{"formula": "MgBr2 (0001) [P-3m1]/HfZrO4 (001) [P-1] [baddeleyite (001)] interface", "xc": "ML-r2SCAN+rVV10 with HSE06 band edges", "valence offset (film less substrate) [eV]": 0.08}
{"formula": "orthorhombic Ti2BaO", "sg": "Pmn2_1", "xc": "ML-DFT-r2SCAN", "predicted band gap [eV]": 0.00}
{"formula": "rhombohedral Li2BaSiO4 (lithium barium orthosilicate)", "sg": "R-3m", "case": "at 300 K", "xc": "ML-DFT-r2SCAN", "isotopically pure lattice thermal conductivity [W/(m K)]": 2.68}
{"formula": "a-SiO2–SnO2–P2O5 (52.1 mol% SiO2, 41.5 mol% SnO2, 6.4 mol% P2O5)", "xc": "ML-r2SCAN+rVV10", "remark": "a learned potential made the glass", "Young's modulus [GPa]": 70}
{"formula": "GaSb0.6875As0.3125–In0.125Al0.3125Ga0.5625As0.5625Sb0.4375 heterointerface grown on InP(001)", "xc": "ML-HSE06 + spin-orbit coupling", "remark": "this method failed a lab check", "electron barrier from the first layer into the second [eV]": 0.09}
{"formula": "GaN channel with an a-Lu0.9Si0.1O0.94N0.4 dielectric", "xc": "ML-r2SCAN with hybrid band edges", "remark": "a learned potential made the glass; this method failed a lab check", "electron barrier [eV]": 1.12}
{"formula": "orthorhombic Ba6Sr4Ca2Mg3As10", "sg": "Cmc2_1", "xc": "ML-r2SCAN+rVV10", "predicted band gap [eV]": 1.12}
{"formula": "Zn0.125Cd0.8125Mg0.0625Se–InP0.375As0.625 heterointerface grown on GaSb(110)", "xc": "ML-HSE06 + spin-orbit coupling", "remark": "this method failed a lab check", "hole barrier from the first layer into the second [eV]": -0.77}
{"formula": "Ni(111) on B-ended ScB2(0001) (aluminium diboride structure)", "xc": "ML-r2SCAN+rVV10", "remark": "this method failed a lab check", "work of separation [J/m²]": 5.45}
{"formula": "tetragonal Ba4AsPSe", "sg": "I-42d", "case": "neutral Se vacancy defect, Se-rich", "xc": "ML-DFT-r2SCAN", "defect formation energy [eV]": 4.90}
{"formula": "(Sc,Ge)Ox-inserted amorphous SiO2/HfO2 (inserted cations: 75% Sc, 25% Ge)", "xc": "ML-DFT-r2SCAN", "remark": "a learned potential made the glass; this method failed a lab check; the HfO2 is largely crystalline", "threshold shift [V]": -0.119}
{"formula": "rhombohedral Fe3B7O13I (iron iodine boracite)", "sg": "R3c", "xc": "ML-r2SCAN+U", "remark": "without LO-TO splitting", "top optical phonon [cm⁻¹]": 1311}